Estimates, from a fitted model

For each compound: ML-estimated lattice parameter a [ångströms]; ML-estimated Young's modulus [GPa]; ML-estimated Debye θ [K]
V2LaTmO8 (No. 141) | 7.3 120 387
Mo4NaK5O12Cl2 (No. 128) | 7.7 37 261
RuMn2O4 (No. 227) | 8.3 120 403
Li4SrAs2 (No. 166) | 4.44 79 391
Pa-3 Ir0.11Ru0.89Se2 | 6.3 230 380
Pm-3m Sn0.1583Ge0.1667MnPb0.0083C0.3333 | 4.39 180 397
NbTm (No. 225) | 4.01 90 209
Cu3Ti4CaSe12 (No. 204) | 9.8 77 258
Pb0.67Sr0.33MnO3 (No. 194) | 5.22 160 382
Ho0.4Cr1.6MgO4 (No. 227) | 8.6 210 604
GaCoNiSbO6 (No. 146) | 5.28 210 515
Pm-3m HNi3 | 3.58 200 458
Fm-3m Na2CaSi | 7.5 41 346
Fm-3m TiN0.3O0.7 | 4.86 310 612
PbRb2Br6 (No. 225) | 10.7 16 117
HfSrGe3O9 (No. 188) | 7.4 120 406